Estimated by a model fitted to DFT

Crystal & Space group & System & Theory & Result \\
\hline
monoclinic HfO2 & - & first-neighbour pair formed by As at a site normally held by O and one Mn atom in place of a host Hf atom & ML-predicted HSE06 & energy lowering upon pairing, As_O(+5) + Mn_Hf(-1) → As_O–Mn_Hf(+4) 3.22 eV \\
4H-SiC & - & S at a site normally held by C immediately neighbouring a single Mg atom replacing C & surrogate HSE06 & binding energy (positive if they attract) (Mg_C(0) + S_C(+2) → Mg_C–S_C(+2)) 0.64 eV \\
α-Al2O3 & - & In_Al-Mn_Al pair & ML-HSE06 & association energy for In_Al(0) + Mn_Al(-2) → In_Al–Mn_Al(-2) 0.29 eV \\
InGaZnO4 & P2/m & Re_Ga-Be_i pair, an ordered alloy & ML-predicted HSE06 & energy gain upon Re_Ga(0) + Be_i(+2) → Re_Ga–Be_i(+2) 0.35 eV \\